Estimated by a model fitted to DFT

BN (F-43m), interstitial beryllium paired with a chlorine interstitial by surrogate HSE06 -> stabilization energy of the pair in Be_i(0) + Cl_i(-1) → Be_i–Cl_i(-1) 1.34 eV
monoclinic HfO2 (P21/c), F substituting for O and Na substituting for Hf on neighbouring sites by ML-estimated HSE06 -> association energy for F_O(+1) + Na_Hf(+1) → F_O–Na_Hf(+2) 0.27 eV
zinc-blende ZnSe, B on Zn's site next to In on Zn's site by ML-predicted HSE06 (remark: shallow levels aren't counted) -> energy of the +2/0 transition above the valence band top 2.04 eV
α-Al2O3, one Cl atom in an interstitial position directly beside substitutional Sn on the Al site by ML-HSE06 (remark: shallow levels aren't counted) -> +1/0 level, VBM-referenced 3.82 eV